# Surrogate-model predictions for possibly hypothetical materials

Compound; Space group; Method; Stiffness coefficient c12 [GPa]
YZr2Au; P4/mmm; ML-r2SCAN meta-GGA; 59
TlV4Ag2PO14; I4/mmm; ML-r2SCAN meta-GGA; 48
CsRb3Ca3Nb6CdO20; P21/m; ML-r2SCAN meta-GGA; 53
CoSeF; Pnnm; ML-r2SCAN+rVV10; 53
Ba2CoNbO6; Fm-3m; ML-r2SCAN+U; 111
La5PSe5; C2/m; ML-r2SCAN+rVV10; 20
Mg3PdIn; C2/m; ML-r2SCAN meta-GGA; 42
Pt3AgSn4; P-3m1; ML-r2SCAN meta-GGA; 112
Sr6Pt5Al; Cmmm; ML-r2SCAN meta-GGA; 35
Mo3MnN; Pm-3m; ML-r2SCAN meta-GGA; 157
Y4GeSnTe2; P2/m; ML-r2SCAN+rVV10; 31
Sc4Zr2N3S3; C2/c; ML-r2SCAN meta-GGA; 80
RuAuBi4; P2/m; ML-r2SCAN meta-GGA; 54
La4Pd4Al3; C2/c; ML-r2SCAN meta-GGA; 61
RuMoSe; P4/nmm; ML-r2SCAN+rVV10; 99
Ca2MgCo2; Immm; ML-r2SCAN meta-GGA; 34
K2ZnI4; P21/m; ML-r2SCAN+rVV10; 6
Y4C2P; Cmcm; ML-r2SCAN meta-GGA; 60
YZr2Pt9; P4/mmm; ML-r2SCAN meta-GGA; 172
Ca4BiO6; R-3m; ML-r2SCAN meta-GGA; 77
K2Li2PdO4; C2/m; ML-r2SCAN meta-GGA; 42
Sc3LaAl4; P4/mmm; ML-r2SCAN meta-GGA; 60
K4CaP14; P1; ML-r2SCAN+rVV10 and r2SCAN; 10
La7S; Cmcm; ML-r2SCAN+rVV10; 19